{"formula": "La₂CuPd", "sg": "Amm2", "xc": "ML-r2SCAN", "shear modulus [GPa]": 12.5}
{"formula": "La₅Bi₂Au₄Se₅", "sg": "R3", "xc": "ML-r2SCAN", "bulk modulus [GPa]": 64}